{"formula": "Ag5Y4La", "sg": "#123", "xc": "ML-r²SCAN", "ratio of bulk modulus to shear modulus": 2.57}
{"formula": "Zn6AuPt", "sg": "#123", "xc": "ML-r²SCAN", "average acoustic velocity [km s⁻¹]": 2.00}
{"formula": "CaBeS2", "sg": "Cm", "xc": "ML-r2SCAN shifted to the HSE06 gap", "n(589 nm)": 2.25}
{"formula": "BeRb2Br4", "sg": "#123", "xc": "ML-r2SCAN+rVV10 shifted to the HSE06 gap", "predicted absorption onset relative to the band gap [eV]": 0.230}
{"formula": "BScIn2O6", "sg": "#146", "case": "for T = 300 K", "xc": "ML-r²SCAN", "percent 4-phonon contribution to τ⁻¹ of heat-carrying phonons": 3.68}
{"formula": "Cs2HgZn2Te4", "sg": "C2/m", "xc": "ML-r2SCAN+SOC", "spin splitting ΔCB [meV]": 0.0}
{"formula": "Ga4Ru4La3", "sg": "#217", "xc": "ML-r²SCAN", "spectral position of the reflectivity minimum [nm]": 529}
{"formula": "GaAs/ZnS1−xTex (x = 0.125) heterojunction, coherently strained to (110)-oriented Ge", "xc": "ML-HSE06+SOC", "predicted band gap of GaAs [eV]": 1.32}
{"formula": "Bi3SbP8Au24", "sg": "#123", "xc": "ML-r2SCAN+rVV10", "minimum plasma frequency [eV]": 2.82}
{"formula": "Ca2BAlO5", "sg": "#46", "case": "for T = 300 K", "xc": "ML-r²SCAN", "heat-capacity-weighted anharmonic linewidth-to-frequency ratio in percent": 2.51}
{"formula": "Sn3Sc2Y3", "sg": "#193", "xc": "ML-r²SCAN", "R_min at the reflectivity dip [%]": 41.3}
{"formula": "PaK4Se4", "sg": "#12", "xc": "ML-r2SCAN+rVV10 shifted to the HSE06 gap", "birefringence at 589 nm": 0.078}
{"formula": "InNiNa2F7", "sg": "#62", "xc": "ML-r2SCAN+U", "separation between the lowest conduction band and the next one of the same spin [eV]": 0.61}
{"formula": "tetragonal BaTiO3(110)/Ca3WO6(001) interface", "xc": "ML-r2SCAN+rVV10 with HSE06 band edges", "ΔEc (BaTiO3 relative to Ca3WO6) [eV]": -0.93}
{"formula": "MgVCaAs2", "sg": "#119", "xc": "ML-r²SCAN", "volumetric mass density [g cm⁻³]": 3.98}
{"formula": "ScRhO3 (01-12)", "sg": "#148", "case": "from the bulk band edges", "xc": "ML-HSE06", "electron affinity χ [eV]": 2.27}
{"formula": "GaTbGe", "sg": "#63", "xc": "ML-r²SCAN", "bulk modulus [GPa]": 81}
{"formula": "NbP4", "sg": "#15", "xc": "ML-r²SCAN", "specific heat at constant volume at 298 K [J/g·K]": 0.478}
{"formula": "interface between TiN(001) and IrSi(011)", "xc": "ML-r2SCAN+rVV10", "remark": "this method failed a lab check", "contact angle (CA) [°]": 85}
{"formula": "Bi3O4", "sg": "#12", "xc": "ML-r2SCAN+rVV10", "volume per atom [Å3/atom]": 17.9}
{"formula": "kesterite-type InZn2CuS4", "xc": "ML-r²SCAN", "maximum thickness-shear electromechanical coupling coefficient k² [%]": 1.1}
{"formula": "Nd4Zr8Ni2N2O13", "sg": "P-4m2", "xc": "ML-r²SCAN", "volumetric mass density [g cm⁻³]": 7.04}
{"formula": "SrPt2Co6", "sg": "P6222", "xc": "ML-r²SCAN", "ε2 at 5 eV excluding the intraband (Drude) term": 5.75}
{"formula": "Ga2Sr3N4", "sg": "#15", "xc": "ML-r²SCAN", "electron polaron effective mass [m₀]": 0.297}